Machine-learning estimates, not calculations

With estimated r2SCAN+rVV10, we obtain for a film of BaSnO3(100) on cubic CdSe(100) a work of separation per unit area of 1.3 J m-2.
Calculations on C2/m Ti8Se3(20-1) on Immm V3B4(110) with estimated r2SCAN+rVV10 yield a work of separation per unit area of 4.47 J m-2.
With estimated r2SCAN+rVV10, we obtain for I41/amd Sn(110) on P63/mmc Cd(10-11) a work of separation per unit area of 1.19 J m-2.
Calculations on the Ce(111)–NaCl(001) interface with estimated r2SCAN+rVV10 (remark: this method failed a lab check: a work of adhesion's change between two substrates) yield an interface separation energy of 0.54 J m-2.
Calculations on R-3m Y2C(0001) on R-3c LaAlO3(0001) with estimated r2SCAN+rVV10 (remark: this method failed a lab check: work of separation) yield a work of separation per unit area of 1.31 J m-2.
Calculations on a film of ThIr5(0001) on NdHg(111) with estimated r2SCAN+rVV10 yield a work of separation per unit area of 4.54 J m-2.
With estimated r2SCAN+rVV10, we obtain for a film of In4Te3(010) on CuInTe2(110) a work of separation per unit area of 0.38 J m-2.
With estimated r2SCAN+rVV10, we obtain for a film of Pd5B2(201) on V2C(010) a work of separation per unit area of 3.9 J m-2.
Calculations on a film of Tc(0001) on Pd2Si(11-21) with estimated r2SCAN+rVV10 yield a work of separation per unit area of 4.09 J m-2.
Calculations on P42/mnm TaO2(100) on Fddd TiSi2(010) with estimated r2SCAN+rVV10 yield a work of separation per unit area of 1.66 J m-2.
Calculations on a film of Tm2O2S(0001) on tetragonal ZrO2(101) with estimated r2SCAN+rVV10 yield a work of separation per unit area of 2.57 J m-2.
With estimated r2SCAN+rVV10, we obtain for a film of ZrB12(100) on YbIn(100) a work of separation per unit area of 2.95 J m-2.
Calculations on a film of NiAl(111) on LaSn3(100) with estimated r2SCAN+rVV10 yield a work of separation per unit area of 2.75 J m-2.
With estimated r2SCAN+rVV10, we obtain for a film of CaGa4O7(100) on monoclinic Ga2O3(100) a work of separation per unit area of 1.41 J m-2.
Calculations on F-43m AlSb(110) on F-43m BP(110) with estimated r2SCAN+rVV10 yield a work of separation per unit area of 1.31 J m-2.
Calculations on a film of ZnO(10-10) on AlN(11-20) with estimated r2SCAN+rVV10 yield a work of separation per unit area of 2.15 J m-2.
Calculations on a film of NiSi2(111) on LuNbO4(110) with estimated r2SCAN+rVV10 (remark: this method failed a lab check: work of separation) yield a work of separation per unit area of 1.19 J m-2.
Calculations on a film of Nb3Te(110) on CaTi2O4(001) with estimated r2SCAN+rVV10 yield a work of separation per unit area of 2.48 J m-2.
With estimated r2SCAN+rVV10, we obtain for a film of MoN(10-10) on BiOCl(001) (remark: this method failed a lab check: work of separation) a work of separation per unit area of 0.57 J m-2.
Calculations on a film of NiTe2(0001) on Na3As(10-10) with estimated r2SCAN+rVV10 (remark: this method failed a lab check: work of separation) yield a work of separation per unit area of 0.5 J m-2.
With estimated r2SCAN+rVV10, we obtain for a film of Pd2Si(10-10) on GaS(0001) (remark: this method failed a lab check: work of separation) a work of separation per unit area of 0.75 J m-2.
With estimated r2SCAN+rVV10, we obtain for a film of InS(100) on CaGeN2(001) a work of separation per unit area of 1.04 J m-2.
Calculations on the Cu(001)–WSi2(101) interface with estimated r2SCAN+rVV10 (remark: this method has passed no lab check, and failed one on pairs that react) yield an interface separation energy of 3.23 J m-2.
Calculations on the Ca(001)–YSi(111) interface with estimated r2SCAN+rVV10 (remark: this method has passed no lab check, and failed one on pairs that react) yield an interface separation energy of 1.28 J m-2.